Learned estimates of DFT results for known or invented materials (not calculations)

We ran ML-r2SCAN+rVV10 with HSE06 band edges on monolayer ZrNCl contacted by Rh(111) (remark: this method failed a lab check) and found that its electron barrier is 0.25 eV. When Ti3Zn4Cu2Sn (space group P-6m2) is calculated with ML-r2SCAN, the shear modulus is 56 GPa. When monolayer MoTe2 contacted by PdTe2 is calculated with ML-r2SCAN+rVV10, the unrelaxed work of separation is 0.31 J/m². We ran ML-HSE06 on monoclinic Ca3CuIrAuO8 (space group P2/c, No. 13) and found that its predicted band gap is 1.47 eV. When rhombohedral intermetallic HfPtGa6 (space group R-3m, No. 166) is calculated with ML-r2SCAN, the formation energy is -0.35 eV per atom. When the (151) surface of CoPd3Zn (space group Cmcm) is calculated with ML-r2SCAN, the work function is 4.73 eV. We ran ML-r2SCAN on cubic intermetallic Sn3In (space group Pm-3m, No. 221) and found that its plasma energy in r2SCAN is 9.69 eV. When the β-Al1.25In0.5Ga0.25O3/β-Al0.5Ga1.5O3 interface, coherently strained to (010)-oriented β-AlGaO3 is calculated with an ML model of a dielectric-dependent hybrid with spin–orbit coupling (remark: this method failed a lab check), the hole barrier from the first layer into the second is -0.16 eV. When monoclinic SrPbSbNbO6 (space group P2_1, No. 4) is calculated with ML-r2SCAN+U and HSE06, the electronic permittivity is 5.15. We ran ML-r2SCAN+D4 on rhombohedral silver gallium oxide (AgGaO2) (space group R3m, No. 160) and found that its mean lattice thermal conductivity with one isotope of each element at 300 K by the Boltzmann equation in r2SCAN is 16.0 W/(m K). We ran ML-r2SCAN+rVV10 on Fm-3m Ar(110) on P42/mnm SnO2(100), fit 3 (remark: this method failed a lab check) and found that its work of separation is 0.13 J/m². When orthorhombic potassium copper tantalum sulfide (K2CuTaS4) (space group Fddd, No. 70) is calculated with ML-HSE06, the electronic permittivity is 3.93. When the interface between AuZn and BP(001) is calculated with ML-r2SCAN with HSE06 band edges (remark: this method failed a lab check), the electron barrier is 1.22 eV. When Ir(001) bonded to Ta2O5(110) is calculated with ML-r2SCAN+rVV10 with HSE06 band edges, the electron barrier is 2.11 eV. We ran ML-r2SCAN on hexagonal Ti2Gd2SiB6 (space group P-6m2, No. 187) and found that its bulk modulus is 165 GPa. When Rh(001) bonded to baddeleyite-type ZrO2(−111) is calculated with ML-r2SCAN+rVV10 with HSE06 band edges, the electron barrier is 2.03 eV. We ran ML-r2SCAN+rVV10 with HSE06 band edges on cubic InAs(100) with a cubic ZrN(100) overlayer, fit 2 (remark: this method failed a lab check) and found that its electron barrier is -0.41 eV. When the rhombohedral RbDyO2(10-11)/cubic InAs(110) heterojunction is calculated with ML-r2SCAN+rVV10 with HSE06 band edges (remark: 4f levels left out), the valence offset (film less substrate) is -1.89 eV. We ran ML-r2SCAN+rVV10 on a neutral vacancy on the Se sublattice (V(Se)) in rhombohedral bismuth niobium selenide (BiNbSe2) (space group R-3m, No. 166) (Se-rich) and found that its formation energy is 2.72 eV. When monoclinic potassium titanium telluride (K2TiTe3) (space group C2/m, No. 12) is calculated with ML-r2SCAN+rVV10, the hole mass is 0.80 m_e. When a-In6Se45S43Te6 is calculated with ML-r2SCAN (remark: a learned potential made the glass), the static dielectric constant is 9.3. When triclinic Ho(SeO3)Cl (space group P1, No. 1) is calculated with ML-HSE06 (remark: 4f levels left out), the predicted band gap is 5.71 eV. We ran ML-r2SCAN with HSE06 band edges on the interface between ScNi2Ga and β-Ga2O3(100) (remark: this method failed a lab check) and found that its electron barrier is -0.01 eV. When a neutral S vacancy in Ag2CuSiS4 (space group I-42m) (S-rich) is calculated with ML-r2SCAN, the formation energy is 1.33 eV.